{"compound": "ErNi2B2", "space_group": "C2/c", "system": "(10-1) surface", "method": "ML-r²SCAN", "vacuum work function [eV]": 3.72}
{"compound": "amorphous SiO2/HfO2 gate stack with 50% Sn–50% Sr oxide dipole layer", "method": "ML-r²SCAN", "remark": "a learned potential made the glass; this method failed a lab check; the HfO2 is largely crystalline", "ΔVt [V]": -0.634}
{"compound": "NiTe2–single-layer PtS2 interface", "method": "ML-r²SCAN+rVV10", "unrelaxed interfacial cleavage energy [J m-2]": 0.30}
{"compound": "CsCoAsO4", "space_group": "P2_1/c", "method": "ML-HSE", "clamped-ion dielectric permittivity ε(∞)": 2.72}
{"compound": "Fr2(HF2)F2", "space_group": "I4/m", "method": "ML-r²SCAN", "electron band mass [m_0]": 12.6}
{"compound": "Nd2Cu2O5", "space_group": "Pbam", "system": "at 300 K", "method": "ML-r²SCAN", "κL (isotopically pure) [W/m·K]": 2.57}
{"compound": "ReN2H", "space_group": "P6_3mc", "method": "ML-r²SCAN+rVV10", "shear modulus [GPa]": 77}
{"compound": "NiAlBO4", "space_group": "Pnma", "system": "(010) facet", "method": "ML-r²SCAN", "ionization energy [eV]": 5.54}
{"compound": "CoIr4PtRh2", "space_group": "Cmmm", "method": "ML-r²SCAN", "bulk resistivity at room temperature [μΩ cm]": 15.9}
{"compound": "CuInGe2P4", "space_group": "Pmn2_1", "method": "ML-r²SCAN+rVV10", "enthalpy of formation [eV atom⁻¹]": -0.17}
{"compound": "YSb2O4Cl", "space_group": "Cmcm", "method": "ML-r²SCAN", "enthalpy of formation [eV atom⁻¹]": -2.20}
{"compound": "Ca2SiO4", "space_group": "I4/mmm", "system": "lithium substituting for calcium (LiCa)", "method": "ML-HSE", "remark": "further charges may be stable", "acceptor level (−/0) above Ev [eV]": 0.40}
{"compound": "Ga2O3", "space_group": "Pbcn", "system": "erbium substituting for gallium (ErGa)", "method": "ML-r²SCAN with HSE06 band edges", "remark": "further charges may be stable; 4f levels left out", "donor level (0/+) above Ev [eV]": 0.84}
{"compound": "Ga0.5Al0.5As/AlP0.5625As0.4375 heterostructure, (001) orientation, at the in-plane lattice constant of GaP", "method": "ML-HSE06 + SOC", "remark": "this method failed a lab check", "valence-band edge of the first layer above that of the second layer [eV]": 0.68}
{"compound": "Hf2Ta2Al3", "space_group": "P6/mmm", "method": "ML-GGA-PBEsol", "bulk resistivity at room temperature [μΩ cm]": 25.7}
{"compound": "Cs3V2Cl9", "space_group": "P6_3/mmc", "method": "ML-r²SCAN+rVV10", "electron band mass [m_0]": 14.7}
{"compound": "PtS2 (0001) with a Zn (0001) overlayer", "method": "ML-r²SCAN+rVV10", "remark": "this method failed a lab check", "work of separation [J m-2]": 0.60}
{"compound": "Y2Nb4Zn3C3", "space_group": "P312", "method": "ML-r²SCAN", "bulk modulus [GPa]": 132}
{"compound": "Cu3SbTe3", "space_group": "P-43m", "method": "ML-r²SCAN+rVV10", "remark": "without LO-TO splitting", "highest-frequency Γ mode without LO–TO splitting [1/cm]": 175}
{"compound": "Pb18.6Zr14.4W4.9O62.1 glass", "method": "ML-r²SCAN with HSE06's shift", "remark": "a learned potential made the glass; this method failed a lab check", "predicted Tauc gap [eV]": 3.36}
{"compound": "LaScMnO5", "space_group": "R3m", "system": "Mn_La + La_Mn antisite pair, charge: 0", "method": "ML-r²SCAN+U", "defect formation energy E_form of a closely spaced antisite pair [eV]": 5.03}
{"compound": "BeHfTa2N4", "space_group": "Pmma", "method": "ML-r²SCAN", "bulk modulus [GPa]": 302}
{"compound": "Mg2Hg3TeS4", "space_group": "Cm", "method": "ML-r²SCAN", "bulk modulus [GPa]": 51.3}
{"compound": "Si", "space_group": "P6_3/mmc", "system": "substitutional aluminum (AlSi), in the growth that favours it most", "method": "ML-r²SCAN with HSE06 band edges", "remark": "further charges may be stable", "defect formation enthalpy with the Fermi energy at midgap [eV]": 0.55}
{"compound": "Si2N2O (010) with an AlGaAs2 (112) [zincblende (110)] overlayer", "method": "ML-r²SCAN+rVV10", "remark": "this method failed a lab check", "work of separation [J m-2]": 1.46}
{"compound": "Al0.625Ga0.375As/In0.625Al0.125Ga0.25As0.25P0.75 on In0.25Ga0.75As(001)", "method": "ML-HSE06 + SOC", "remark": "this method failed a lab check", "conduction-band edge of the second layer above that of the first layer [eV]": -0.34}
{"compound": "monoclinic BiVO4 (110) with a CaHBr (001) overlayer, coincidence cell 3", "method": "ML-r²SCAN+rVV10", "remark": "this method failed a lab check", "work of separation [J m-2]": 0.22}
{"compound": "InAs0.25P0.75/GaAs0.0625Sb0.9375 on In0.0625Al0.9375Sb(001)", "method": "ML-HSE06 + SOC", "remark": "this method failed a lab check", "valence-band edge of the first layer above that of the second layer [eV]": -0.67}
{"compound": "Sb (0001)–Pt2Si (112) (ThH2 structure) interface", "method": "ML-r²SCAN+rVV10", "remark": "this method failed a lab check", "work of separation [J m-2]": 1.27}
{"compound": "HgMg3Se4", "space_group": "Pmn2_1", "system": "selenium monovacancy (VSe), in the growth that favours it most", "method": "ML-r²SCAN+rVV10 with HSE06 band edges", "remark": "further charges may be stable", "defect formation enthalpy with the Fermi energy at midgap [eV]": 2.23}
{"compound": "CuAu (101)–Ca-ended CaZrO3 (010) (orthorhombic perovskite structure) interface", "method": "ML-r²SCAN+rVV10 with HSE06 band edges", "Schottky barrier height for electrons [eV]": 2.45}
{"compound": "bilayer Hf3Te2", "method": "ML-r²SCAN+rVV10", "remark": "this method failed a lab check", "work of separation [J m-2]": 0.459}